ML-r2SCAN gives Nd4N2Se3 in C2/c a low-frequency dielectric constant of 19.6.
ML-r2SCAN and r2SCAN+rVV10 gives Bi2RaO4 in #12 a low-frequency dielectric constant of 18.4.
ML-r2SCAN+rVV10 and HSE06 gives CuZrAt6·4H2O in #14 a low-frequency dielectric constant of 9.4.
ML-r2SCAN+U, with HSE06's ε∞ gives VYO3 in #62 a low-frequency dielectric constant of 17.5.
ML-r2SCAN and r2SCAN+rVV10 gives Cu3K2RbP2 in #166 a low-frequency dielectric constant of 10.4.
ML-r2SCAN and r2SCAN+rVV10 predicts that C3H4AgN3 in #33 has a low-frequency dielectric constant of 4.52.
ML-r2SCAN, with HSE06's ε∞ gives WMnSrO6 in #149 a low-frequency dielectric constant of 16.7.
ML-r2SCANh gives Be12Sb4O21 in #157 a low-frequency dielectric constant of 9.3.
ML-r2SCAN gives VWO5 in #128 a low-frequency dielectric constant of 20.2.
ML-r2SCAN gives TiTh6CeO16 in #44 a low-frequency dielectric constant of 27.1.
ML-r2SCAN predicts that NpBi2O6 in #58 has a low-frequency dielectric constant of 26.6.
ML-r2SCAN+U+rVV10 and HSE06 predicts that MnAlO5B in #14 has a low-frequency dielectric constant of 9.7.